However they are worded, all statements below give machine-learned estimates of the named method's results, not calculations or measurements. Some random noise has been added.

Here the pair stabilization energy (energy saved by combining two neutral defects into a neutral complex) for substitutional Fe on the Si site paired with a vacant Hf site at nearest-neighbour distance in hafnon, HfSiO4 is given by surrogate HSE06 as 2.6 eV.
The surrogate HSE06 prediction for the neutral-state binding energy of an extra Ru atom between lattice sites and the P_B substitutional defect in adjacent positions in the zinc-blende BAs lattice is about 1.0 eV.
Surrogate HSE06 predicts the binding energy for As occupying one P site immediately neighbouring one Co atom in an interstitial position in zinc-blende GaP (remark: all defects neutral) to be 0.3 eV.
This section concerns one Na atom in place of a host Cd atom in the first coordination shell of F substituting for Te in CdTe, whose defect-pair binding energy (all species neutral, positive for attraction) in surrogate HSE06 is about 2.3 eV.
